β-Ga1.25Al0.75O3/β-In0.25Al0.75GaO3 heterostructure on β-Al1.25Ga0.75O3(010) / an ML model of a dielectric-dependent hybrid + SOC (remark: this method failed a lab check) / ΔEv (β-Al0.75Ga1.25O3 relative to β-Al0.75In0.25GaO3) -0.04 eV
SrSnO3/PbTi0.75Hf0.25O3 heterostructure on KNbO3(001) / an ML model of a dielectric-dependent hybrid + SOC (remark: this method failed a lab check) / ΔEv (SrSnO3 relative to PbHf0.25Ti0.75O3) -1.69 eV
β-Al1.5In0.25Ga0.25O3/β-Al1.25In0.25Ga0.5O3 on β-Sc2O3(010) / an ML model of a dielectric-dependent hybrid + SOC (remark: this method failed a lab check) / ΔEv (β-Al1.5In0.25Ga0.25O3 relative to β-Al1.25In0.25Ga0.5O3) -0.06 eV
Sr0.5Pb0.5HfO3/Y0.5Bi0.5Ga0.75Lu0.25O3 on KTaO3(001) / an ML model of a dielectric-dependent hybrid + SOC (remark: this method failed a lab check) / ΔEv (Sr0.5Pb0.5HfO3 relative to Y0.5Bi0.5Ga0.75Lu0.25O3) -0.18 eV
β-Ga1.75In0.25O3/β-Ga0.5Al1.5O3 heterostructure on β-Al0.5In0.25Ga1.25O3(010) / an ML model of a dielectric-dependent hybrid + SOC (remark: this method failed a lab check) / ΔEv (β-In0.25Ga1.75O3 relative to β-Al1.5Ga0.5O3) 0.10 eV
PbHf0.5Zr0.5O3/PbTi0.75Zr0.25O3 heterostructure on Sr0.5Ca0.5ZrO3(001) / an ML model of a dielectric-dependent hybrid + SOC (remark: this method failed a lab check) / ΔEv (PbZr0.5Hf0.5O3 relative to PbZr0.25Ti0.75O3) -0.15 eV
β-In0.25Ga1.75O3/β-AlGaO3 on β-Al1.5Ga0.5O3(001) / an ML model of a dielectric-dependent hybrid + SOC (remark: this method failed a lab check) / ΔEv (β-In0.25Ga1.75O3 relative to β-AlGaO3) 0.21 eV
SrHfO3/SrSnO3 heterostructure on NdScO3(001) / an ML model of a dielectric-dependent hybrid + SOC (remark: this method failed a lab check) / ΔEv (SrHfO3 relative to SrSnO3) 0.18 eV
PbHfO3/CaSnO3 heterostructure on BaSnO3(001) / an ML model of a dielectric-dependent hybrid + SOC (remark: this method failed a lab check) / ΔEv (PbHfO3 relative to CaSnO3) 1.35 eV
β-Ga2O3/β-Al1.25Ga0.75O3 on β-Al1.5In0.5O3(−201) / an ML model of a dielectric-dependent hybrid + SOC (remark: this method failed a lab check) / ΔEv (β-Ga2O3 relative to β-Al1.25Ga0.75O3) 0.27 eV
β-In0.5Al1.5O3/β-AlGaO3 heterostructure on β-AlGaO3(−201) / an ML model of a dielectric-dependent hybrid + SOC (remark: this method failed a lab check) / ΔEv (β-Al1.5In0.5O3 relative to β-AlGaO3) 0.24 eV
K0.5Ag0.5TaO3/LaGa0.5Sc0.5O3 on LaGa0.5Sc0.5O3(001) / an ML model of a dielectric-dependent hybrid + SOC (remark: this method failed a lab check) / ΔEv (K0.5Ag0.5TaO3 relative to LaGa0.5Sc0.5O3) 0.27 eV
β-Al0.5In0.25Ga1.25O3/β-In0.5Al1.5O3 heterostructure on β-Al0.25Ga1.75O3(−201) / an ML model of a dielectric-dependent hybrid + SOC (remark: this method failed a lab check) / ΔEv (β-Al0.5In0.25Ga1.25O3 relative to β-Al1.5In0.5O3) 0.20 eV
KNb0.5Ta0.5O3/YLu0.5Al0.5O3 heterostructure on YLuO3(001) / an ML model of a dielectric-dependent hybrid + SOC (remark: this method failed a lab check) / ΔEv (KTa0.5Nb0.5O3 relative to YAl0.5Lu0.5O3) 0.03 eV
SeZrO3/LaGaO3 on NaTaO3(001) / an ML model of a dielectric-dependent hybrid + SOC (remark: this method failed a lab check) / ΔEv (SeZrO3 relative to LaGaO3) 0.55 eV
β-Ga1.5Al0.5O3/β-Al1.25In0.25Ga0.5O3 heterostructure on β-Al1.5In0.25Ga0.25O3(001) / an ML model of a dielectric-dependent hybrid + SOC (remark: this method failed a lab check) / ΔEv (β-Al0.5Ga1.5O3 relative to β-Al1.25In0.25Ga0.5O3) 0.20 eV